Estimates, from a fitted model

For each compound: ML-estimated band gap [electron volts]; ML-estimated bulk modulus [GPa]; ML-estimated temperature of fusion [K]; ML-estimated thermal conductivity κ [W/(m K)]; ML-estimated energy of formation [eV/atom]
Cs₃Co₇H₄O₁₄ is 1.6 61 1253 3.93 -1.36
In₀.₉Bi₀.₁Sb₂Se₄Br is 1.3 28 850 0.58 -0.42
Cd₂.₈₇In₀.₁₃As₂ is 0.38 56 980 1.29 -0.12
Cs₂SnBr₁.₅₅Cl₄.₄₅ is 4.0 10 769 0.64 -1.71
Mg2Al4Ge5O18 is 6.2 120 1811 4.70 -2.66
Li₂MgGeS₄ is 3.4 44 1183 4.25 -1.22
Ba₃Er₂P₄S₁₄.₇₂Se₁.₂₈ is 3.0 35 1246 0.83 -1.37
Lu₀.₅Yb₁.₅CdS₄ is 2.4 70 1711 2.07 -1.76
Pb₀.₈₇Ge₀.₁₃Se is 0.24 49 1187 0.96 -0.46
Mg(Bi₁₉O₂₉)₂ is 3.0 60 1139 1.13 -1.26
TiSiO₄ is 4.2 170 1677 6.1 -3.20
Zn₀.₂₇Hg₀.₇₃Se is 0.42 55 1126 0.96 -0.37
CuBiO₃ is 1.1 54 1136 2.79 -0.97
Mg2.9Sr0.1N2 is 3.0 120 1878 6.5 -0.93
Ta₃MnO₈ is 3.0 170 2001 2.72 -2.97
Li₄.₅₁Fe₀.₄₉TeO₆ is 3.0 100 1292 2.89 -1.97